Estimated by a model fitted to DFT

At the surrogate r2SCAN+rVV10 level, a film of Ac(111) on NiSi<sub>2</sub>(111) shows a work of separation W<sub>sep</sub> of 3.1 J/m². At the surrogate r2SCAN+rVV10 level, a film of BaMoO<sub>4</sub>(001) on CaGeN<sub>2</sub>(001) shows a work of separation W<sub>sep</sub> of 1.8 J/m². At the surrogate r2SCAN+rVV10 level, a film of NiGe(101) on Dy<sub>2</sub>O<sub>2</sub>Te(103) (remark: this method failed a lab check: work of separation) shows a work of separation W<sub>sep</sub> of 1.2 J/m². At the surrogate r2SCAN+rVV10 level, Pmmn Cu3Ge(001) on P-3m1 Ge2As2Te5(0001) (remark: this method failed a lab check: work of separation) shows a work of separation W<sub>sep</sub> of 0.9 J/m².